Q: What does ML-r2SCAN meta-GGA give for Ag4AlTe2I3 [I-4m2]?
A: The electronic part of the relative permittivity at the r²SCAN level is 5.83.

Task: estimate the ML-HSE06 hybrid DFT result for Ti2Ba3O7 [I4/mmm].
Answer: high-frequency relative permittivity 4.76

Q: What does ML-r2SCAN meta-GGA give for In2La3KSe6 [P-3m1]?
A: The electronic part of the relative permittivity at the r²SCAN level is 6.83.

Task: estimate the ML-HSE06 hybrid DFT result for ZnAgPS3 [Cc].
Answer: high-frequency relative permittivity 6.24

Task: estimate the ML-HSE06 hybrid DFT result for Li2HgRhF8 [Cmmm].
Answer: high-frequency relative permittivity 2.72

Task: estimate the ML-HSE06 hybrid DFT result for MgCaTe2 [P3m1].
Answer: high-frequency relative permittivity 5.20

Task: estimate the ML-r2SCAN meta-GGA result for La2BiV3O12 [C2/c].
Answer: high-frequency relative permittivity 4.66

Task: estimate the ML-HSE06 hybrid DFT result for Ba3In2WO9 [Immm].
Answer: high-frequency relative permittivity 4.19

Task: estimate the ML-r2SCAN meta-GGA result for AgMg7O3Cl13 [P21].
Answer: electronic part of the relative permittivity at the r²SCAN level 3.27

Task: estimate the ML-HSE06 hybrid DFT result for Pb2Lu2O7 [Fd-3m].
Answer: high-frequency relative permittivity 4.73

Q: What does ML-r2SCAN meta-GGA give for SbOF [P42/m]?
A: The electronic part of the relative permittivity at the r²SCAN level is 3.50.

Q: What does ML-r2SCAN meta-GGA give for InZnAsSe [R3m]?
A: The electronic part of the relative permittivity at the r²SCAN level is 9.1.

Task: estimate the ML-r2SCAN and r2SCAN+rVV10 result for Bi2O(SO3)2 [Pba2].
Answer: high-frequency relative permittivity 4.50

Task: estimate the ML-HSE06 hybrid DFT result for NbGdCaBaO6 [Immm].
Answer: high-frequency relative permittivity 4.13

Task: estimate the ML-HSE06 hybrid DFT result for Au3Bi2Y3Ca10O27 [Cc].
Answer: high-frequency relative permittivity 4.20

Q: What does ML-r2SCAN and r2SCAN+rVV10 give for NaGeI3 [Pnma]?
A: The high-frequency relative permittivity is 5.56.

Task: estimate the ML-r2SCAN meta-GGA result for ZnCdSi2As4 [I-4].
Answer: electronic part of the relative permittivity at the r²SCAN level 11.2

Q: What does ML-r2SCAN meta-GGA give for TiVO5 [C2/m]?
A: The electronic part of the relative permittivity at the r²SCAN level is 5.21.

Q: What does ML-r2SCAN meta-GGA give for germanium ditelluride (GeTe2) [Fdd2]?
A: The electronic part of the relative permittivity at the r²SCAN level is 9.2.

Q: What does ML-HSE06 hybrid DFT give for La2CaSiO6 [P21/c]?
A: The high-frequency relative permittivity is 3.94.

Task: estimate the ML-HSE06 hybrid DFT result for V6Ti3Mg3Si13O42 [Cm].
Answer: high-frequency relative permittivity 3.33

Q: What does ML-r2SCAN meta-GGA give for Zn14AlScO2F30 [P1]?
A: The high-frequency relative permittivity is 2.53.

Task: estimate the ML-r2SCAN meta-GGA result for Mg2SiTe4 [Pnma].
Answer: high-frequency relative permittivity 7.51

Task: estimate the ML-HSE06 hybrid DFT result for Cu2Lu2O2SeS [P4mm].
Answer: high-frequency relative permittivity 6.28

Q: What does ML-r2SCAN meta-GGA give for lorandite (TlAsS2)?
A: The electronic part of the relative permittivity at the r²SCAN level is 7.57.

Q: What does ML-HSE06 hybrid DFT give for WHfLa2O8 [P21/m]?
A: The high-frequency relative permittivity is 4.24.

Q: What does ML-HSE06 hybrid DFT give for magnesium orthosilicate (Mg2SiO4) [R-3]?
A: The high-frequency relative permittivity is 2.41.

Q: What does ML-r2SCAN meta-GGA give for CaMg2P2O10 [R-3]?
A: The electronic part of the relative permittivity at the r²SCAN level is 2.68.

Task: estimate the ML-r2SCAN and r2SCAN+rVV10 result for Be2TeSe [I-42d].
Answer: high-frequency relative permittivity 6.35

Q: What does ML-HSE06 hybrid DFT give for SnZn3Al2H8 [Cmcm]?
A: The high-frequency relative permittivity is 6.36.

Task: estimate the ML-HSE06 hybrid DFT result for Al6Ba5O14 [Cmc21].
Answer: high-frequency relative permittivity 2.93

Q: What does ML-r2SCAN meta-GGA give for PdLaKS3 [Pm]?
A: The high-frequency relative permittivity is 6.29.